Machine-learning estimates for real and hypothetical materials.

compound, space group, theory, result
Ta2PdSiTe2, Pccm, ML-r²SCAN, unscreened plasma frequency ω_p from the r²SCAN functional 2.2 eV
intermetallic Cu2Ag4Bi4Ir, C2/m, ML-r²SCAN, ω_p 4.0 eV
intermetallic Zn15In2Ag18Mo, Cmmm, ML-r²SCAN, ω_p 5.3 eV
intermetallic RuVWMo, F-43m, ML-r²SCAN, ω_p 5.4 eV